ML-DFT-r2SCAN gives Ag4Zn5Sn (space group Immm) a reflectivity at 450 nm of 76 %.
ML-DFT-r2SCAN predicts that Ga6Ag5Pb (space group Immm) has a reflectivity at 450 nm of 78 %.
ML-DFT-r2SCAN predicts that Ge2 Ni8 P1 (space group C2/m) has a reflectivity at 450 nm of 47 %.
ML-DFT-r2SCAN gives Hf1 Rh1 Si1 Sn2 (space group I4mm) a reflectivity at 450 nm of 56 %.
ML-DFT-r2SCAN gives B1 Ca1 In1 (space group Pnma) a reflectivity at 450 nm of 52 %.
ML-DFT-r2SCAN gives RhHfAuIn (space group Amm2) a reflectivity at 450 nm of 48 %.
ML-DFT-r2SCAN predicts that Ge3 La1 Ni5 (space group Cmcm) has a reflectivity at 450 nm of 46 %.
ML-DFT-r2SCAN predicts that Co2 S1 (space group Cmc2$_{1}$) has a reflectivity at 450 nm of 52 %.
ML-DFT-r2SCAN predicts that Ho4Rh7Si6 (space group Im-3m) has a reflectivity at 450 nm of 50 %.
ML-DFT-r2SCAN predicts that Au4 Os1 Sc5 (space group C2/m) has a reflectivity at 450 nm of 37 %.
ML-DFT-r2SCAN predicts that SmSi9Ni13Ag3C2 (space group P-4m2) has a reflectivity at 450 nm of 46 %.
ML-DFT-r2SCAN predicts that Mg1 Pt2 Sn2 (space group P4/nmm) has a reflectivity at 450 nm of 55 %.